HfFeRhIn in P63mc was studied in ML-DFT-r2SCAN, where its vm equals 2.44 km/s.
ZrNi2Al in P1 was studied in ML-DFT-r2SCAN, where its vm equals 3.26 km/s.
Hf2ZnAl3 in P63/mmc was studied in ML-DFT-r2SCAN, where its vm equals 3.80 km/s.
Ba4Ca2LaHf2Ir2Rh4 in Cmmm was studied in ML-DFT-r2SCAN, where its vm equals 1.73 km/s.
PdPtCuIn in C2/m was studied in ML-DFT-r2SCAN, where its vm equals 2.29 km/s.
Hf3Mo2Si3 in P63/mcm was studied in ML-DFT-r2SCAN, where its vm equals 3.53 km/s.
Hf2ZnSb in P4/mmm was studied in ML-DFT-r2SCAN, where its vm equals 2.50 km/s.
Within ML-DFT-r2SCAN, YbFe4Cs8 in I4/mmm is found to have a vm of 1.26 km/s.
Pu2Pt2In in P4/mbm was studied in ML-DFT-r2SCAN, where its vm equals 1.75 km/s.
Bi3BO6 in Cmc21 was studied in ML-DFT-r2SCAN, where its vm equals 2.18 km/s.
Within ML-DFT-r2SCAN, Mg3Rh3Sn in R-3m is found to have a vm of 3.44 km/s.
Na4Pu4Si3S9 in C2/m was studied in ML-DFT-r2SCAN, where its vm equals 2.39 km/s.
BaK2Sr2Se6 in C2/m was studied in ML-DFT-r2SCAN, where its vm equals 2.07 km/s.
Within ML-r2SCAN+rVV10, MgGa2Te4 in I-42m is found to have a vm of 2.05 km/s.
Within ML-DFT-r2SCAN, Hf3Mn8Al in P3m1 is found to have a vm of 3.23 km/s.
Within ML-DFT-r2SCAN, LaZr3ScPt3 in P63/mcm is found to have a vm of 2.04 km/s.
Within ML-DFT-r2SCAN, Zr6Zn3Sn3Mo4 in P63/mcm is found to have a vm of 3.25 km/s.
Within ML-DFT-r2SCAN, SrPa2O6 in P-31m is found to have a vm of 2.73 km/s.
Within ML-DFT-r2SCAN, Sc2CoPd in P4/mmm is found to have a vm of 3.28 km/s.
InSiTe in R-3m was studied in ML-r2SCAN+rVV10, where its vm equals 2.20 km/s.
Within ML-DFT-r2SCAN, Ti4IrAg in I4/mmm is found to have a vm of 3.25 km/s.
La2TiIn in P4/mmm was studied in ML-DFT-r2SCAN, where its vm equals 2.29 km/s.
Within ML-DFT-r2SCAN, La2Cu4ZnGe3 in P-4m2 is found to have a vm of 2.96 km/s.
Ga3FeTe6 in R-3 was studied in ML-DFT-r2SCAN, where its vm equals 1.81 km/s.
Within ML-DFT-r2SCAN, ordered Mg2Ge0.5Si0.5 in C2/c is found to have a vm of 4.11 km/s.
Within ML-DFT-r2SCAN, ScPtRhGa in F-43m is found to have a vm of 1.65 km/s.
Ca20HfCr2Co2 in P-1 was studied in ML-DFT-r2SCAN, where its vm equals 2.58 km/s.
Within ML-DFT-r2SCAN, Si2B in R3m is found to have a vm of 6.54 km/s.
Ga6Ru5 in Immm was studied in ML-DFT-r2SCAN, where its vm equals 3.24 km/s.
Ba4AsO in Cm was studied in ML-r2SCAN+rVV10, where its vm equals 1.40 km/s.
ScRhAl11 in C2/m was studied in ML-DFT-r2SCAN, where its vm equals 3.89 km/s.
CaNiRu2 in P4/mmm was studied in ML-DFT-r2SCAN, where its vm equals 3.01 km/s.